Estimates for ideal, clean interfaces

| Compound | Functional | Remark | W$_{sep}$ [J m-2] |
|---|---|---|---|
| film of tetragonal TiH$_2$(112) on cubic CoSi(100) | ML-r2SCAN+rVV10 | - | 2.59 |
| Fd-3m HfMo2(110) on P63/mmc Lu(0001) | ML-r2SCAN+rVV10 | - | 3.63 |
| Cu$_3$Au(111)/Sr$_2$TiO$_4$(001) | ML-r2SCAN+rVV10 | this method failed a lab check: a work of adhesion's change between two substrates | 0.91 |
| P4/mmm BaNb4O6(001) on Fm-3m PaAs(100) | ML-r2SCAN+rVV10 | - | 2.18 |
| Fm-3m GdSb(100) on Pm-3m K3AuO(110) | ML-r2SCAN+rVV10 | this method failed a lab check: work of separation | 1.01 |
| Ce(001)/TaN-terminated tungsten carbide-structured TaN(10$\bar{1}$1) | ML-r2SCAN+rVV10 | this method has passed no lab check, and failed one on pairs that react | 3.44 |
| film of TiO$_2$(101) [I4$_1$/amd] on rhombohedral Sb$_2$Te$_2$Se(0001) | ML-r2SCAN+rVV10 | - | 0.26 |
| film of orthorhombic PtSi(011) on CaCu5-type ThIr$_5$(10$\bar{1}$0) | ML-r2SCAN+rVV10 | - | 3.43 |
| film of tetragonal ZrH$_2$(112) on β-WP$_2$(021) | ML-r2SCAN+rVV10 | - | 2.68 |
| film of cubic HoTl(111) on hexagonal Pm(0001) | ML-r2SCAN+rVV10 | - | 2 |
| Pm-3m ScPt3(100) on F-43m ZnS(110) | ML-r2SCAN+rVV10 | this method failed a lab check: work of separation | 1.69 |
| film of tetragonal TaAs(001) on orthorhombic HfSi(210) | ML-r2SCAN+rVV10 | - | 3.64 |